Estimates for ideal, clean interfaces

Calculations on Fm-3m LaMg3(110) on Fm-3m Al(110) with ML-predicted r2SCAN+rVV10 yield a work of separation per unit area of 1.82 J m-2.

Calculations on Fm-3m NiSi2(111) on P63mc GaN(10-10) with ML-predicted r2SCAN+rVV10 (remark: this method failed a lab check: work of separation) yield a work of separation per unit area of 2.2 J m-2.

With ML-predicted r2SCAN+rVV10, we obtain for CsF(100) with a Ta₂Se(001) overlayer (remark: this method failed a lab check: work of separation) a work of separation per unit area of 0.27 J m-2.

Calculations on monoclinic HfZrO₄(001) [ferroelectric hafnia (100)] with a Si₂N₂O(110) overlayer with ML-predicted r2SCAN+rVV10 yield a work of separation per unit area of 2.71 J m-2.

With ML-predicted r2SCAN+rVV10, we obtain for CuZn(110)/Zr-terminated CaZrO₃(010) (remark: this method failed a lab check: a work of adhesion's change between two substrates) an interface separation energy of 1.08 J m-2.

With ML-predicted r2SCAN+rVV10, we obtain for Ag₂O(100) with a Mn₂Au(001) overlayer (remark: this method failed a lab check: work of separation) a work of separation per unit area of 3.51 J m-2.

Calculations on InN(112̄0) with a Rh(100) overlayer with ML-predicted r2SCAN+rVV10 (remark: this method failed a lab check: work of separation) yield a work of separation per unit area of 2.85 J m-2.

Calculations on I4/mcm Ta2Ni(110) on Fm-3m Pt(111) with ML-predicted r2SCAN+rVV10 yield a work of separation per unit area of 6.16 J m-2.